Rough figures, taken from calculations and perturbed at random.

Based on approximate r²SCAN+rVV10 with HSE06 band edges, the valence-band offset (PdS2 minus PtSSe) for the PtSSe/PdS2 vdW heterojunction (remark: this method failed a lab check: barrier for holes) is estimated at -0.07 eV.
The approximate r²SCAN functional places the grain-boundary segregation free energy ΔG_seg for F in Au at 600 K at about -0.2 eV.
The approximate r²SCAN Eb(sol–vac) (attraction positive) for Va_Ti-mediated Pd_Ti diffusion in Ti (P63/mmc, hcp) is about 0.03 eV.
If you need the barrier to long-range migration in three dimensions for C_i migration in Rh (Fm-3m, fcc), approximate r²SCAN gives 1.42 eV.
If you need the double donor level (2+/1+) below Ec for the (P_Si–Va_C) defect complex in 4H-CSi (P63mc), approximate HSE gives 2.68 eV.
The approximate HSE number for the pair binding energy (Fermi energy at mid-gap, isolated defects minus complex) of Mg on Zn's site next to interstitial H in wurtzite ZnO (P63mc) is about -0.27 eV.
